Machine-learning estimates for possibly hypothetical materials:

ML-r2SCAN+rVV10 run on As2O8W (P-3m1) finished: effective hole mass = 5.5 m_e
ML-r2SCAN+rVV10 run on K2CuSb (potassium copper antimonide) (Cmcm) finished: effective hole mass = 2.52 m_e
ML-r2SCAN+rVV10 run on C14H10HgN6S2 (C2/c) finished: effective hole mass = 5.4 m_e
ML-r2SCAN run on Mg3TiVN5 (magnesium titanium vanadium nitride) (P21) finished: effective hole mass = 1.85 m_e
ML-r2SCAN+rVV10 run on CsLiZrCl6 (cesium lithium zirconium chloride) (P-31c) finished: effective hole mass = 14.3 m_e
ML-r2SCAN run on C3GaN5 (Pmmn) finished: effective hole mass = 1.62 m_e
ML-r2SCAN+U run on Rb14Fe17O32 (rubidium iron oxide) (R32) finished: effective hole mass = 14.3 m_e
ML-r2SCAN+rVV10 run on C4H10BiNb2O4 (P1) finished: effective hole mass = 5.1 m_e
ML-r2SCAN+rVV10 run on KAgZrO3 (potassium silver zirconium oxide) (P21/m) finished: effective hole mass = 3.4 m_e
ML-HSE06 with spin-orbit coupling where it matters, averaged at 300 K, over all directions run on Sc6Zn2CdS12 (scandium zinc cadmium sulfide) (Fd-3m) finished: ⟨mh*⟩ (HSE06) = 0.90 m_e
ML-r2SCAN+rVV10 run on NaSnBr3 (sodium tin bromide) (P-1) finished: effective hole mass = 1.36 m_e
ML-r2SCAN run on Na2CAsPO7 (P21/m) finished: effective hole mass = 8.5 m_e
ML-r2SCAN+rVV10 run on YAg3(CN)6·3H2O (P63/mcm) finished: effective hole mass = 1.24 m_e
ML-r2SCAN run on Sr3Y2MoO9 (P-3m1) finished: effective hole mass = 2.04 m_e
ML-r2SCAN+U run on As2CaCr2O9 (Pnma) finished: effective hole mass = 7.0 m_e
ML-r2SCAN+rVV10 run on BrHfN (R-3m) finished: effective hole mass = 0.93 m_e
ML-r2SCAN run on Ac3Be6FrH25Na3 (P-3) finished: effective hole mass = 2.39 m_e
ML-r2SCAN+rVV10 run on BiCaClO4Si (P2/c) finished: effective hole mass = 2.34 m_e
ML-r2SCAN+rVV10 run on Fr2GdAgCl6 (francium gadolinium silver chloride) (C2/m) finished: effective hole mass = 1.69 m_e
ML-r2SCAN+rVV10 run on Sc3IrS6 (scandium iridium sulfide) (Fdd2) finished: effective hole mass = 1.12 m_e
ML-r2SCAN run on Ba3O16P4Tl2 (C2/c) finished: effective hole mass = 7.1 m_e
ML-r2SCAN+U+rVV10 run on Ag2Cl8F4Li4Ni3 (Cmmm) finished: effective hole mass = 1.95 m_e
ML-r2SCAN run on MgRhIrS4 (Imma) finished: effective hole mass = 1.63 m_e
ML-r2SCAN run on F5O12S3Sb3Ti (Cc) finished: effective hole mass = 3.22 m_e